Rough figures, taken from calculations and perturbed at random.

Density functional theory with approximate PBE0 puts the (-2/-3) level relative to the valence band maximum for the F–B complex (F_O–B_Be) in wurtzite beryllia (remark: B_Be–F_O(-3) can rearrange into a lower defect; B_Be–F_O can rearrange into a lower defect) at about 8.9 eV.
System: Cr solute in Ti at 450 K; functional: approximate DFT (r2SCAN); segregation energy at the most favorable site: about -0.17 eV.
What does approximate DFT (r2SCAN) give for the 3D migration barrier of diffusion of Ta-site Mn via Ta vacancies in tantalum metal (Im-3m, #229, bcc)? 1.40 eV.
The approximate hybrid DFT (HSE06) functional places the (-1/-2) level's depth below the conduction band minimum for a Be monovacancy (V_Be) in wurtzite beryllia (P6_3mc, #186) at 7.0 eV.
For the segregation energy normalised per defect of the O-decorated Mo Σ5(310) grain boundary (one O atom in each of interstitial voids 1 and 2), approximate r2SCAN (Ansatz, relaxing) yields about -1.96 eV.
Note that the approximate hybrid DFT (HSE06) (0/-1) level's depth below the conduction band minimum for B-site Be (Be_B) in hexagonal boron nitride is 5.07 eV.
Approximate hybrid DFT (HSE06) | Sc on Al's site next to Sc on Al's site in wurtzite AlN (P63mc) | association energy (positive if bound) for n-type limit, EF = Ec | about 0.43 eV
Checked the approximate hybrid DFT (HSE06) energy of segregation to the interface from within Si0.75Ge0.25 for Bi substituting for Ge or Si at the Si/Si0.75Ge0.25(001) interface (1.66×10¹⁴ cm⁻²) (remark: the alloy is an ordered stand-in) and got about 0.03 eV.
Modelling selenium occupying the nitrogen site at the boundary between the In0.25Ga0.75N layer and the underlying GaN(0001) (2.85×10¹⁴ cm⁻²) with approximate hybrid DFT (HSE06), one finds that the energy of segregation to the interface from within GaN is -0.5 eV.
The segregation energy normalised per defect for a Σ3(111) grain boundary in Mo with S in hole 1, according to approximate r2SCAN (Ansatz, on a learned potential's structure, mesh ang: 32), is about -2.18 eV.
The approximate hybrid DFT (HSE06) metastable (+1/0) level's depth below the conduction band minimum for the Ge–F complex (Ge_Ga–F_O) in β-gallia (C2/m, #12) is about 1.11 eV.
The approximate HSE06+SOC data give the electron injection barrier shift for C_Si in the film at the a-Ti0.33Si0.67/Si interface (sample 4, site 1, neighbors: 4 Si) as about 0.0 eV.
Approximate HSE06+SOC valence band lineup (GaSb measured from In0.625Al0.375P0.375Sb0.625) for the gallium antimonide/In0.625Al0.375P0.375Sb0.625 heterojunction, (001) orientation, at the in-plane lattice constant of GaSb: about 0.25 eV.
For bismuth occupying the phosphorus site at the boundary between the In0.5Al0.5P layer and the underlying In0.5Ga0.5P(001) (1.55×10¹⁴ cm⁻²), the shift of the VBO and CBO (In0.5Al0.5P − In0.5Ga0.5P) expected from approximate hybrid DFT (HSE06) is -0.02 eV.
With exchange and correlation described by approximate dielectric-dependent hybrid+SOC, the conduction band lineup (AgTaO3 measured from Ba0.5Sr0.5Ti0.5Ge0.5O3) for the Ba0.5Sr0.5Ti0.5Ge0.5O3/silver tantalate heterojunction, (001) orientation, at the in-plane lattice constant of AgTaO3 (remark: this method failed a lab check: barrier for electrons) is about -0.6 eV.
Evaluating the conduction band lineup (KNbO3 measured from AgNbO3) for the silver niobate/potassium niobate heterojunction, (001) orientation, at the in-plane lattice constant of AgNbO3 (remark: this method failed a lab check: barrier for electrons) with approximate dielectric-dependent hybrid+SOC gives about 0.01 eV.
Within the approximate PBE0 approximation, the metastable (+1/0) level relative to the valence band maximum for C on O's site next to La on Hf's site in HfZrO4 (Pc, an ordered alloy) takes the value about 4.20 eV.
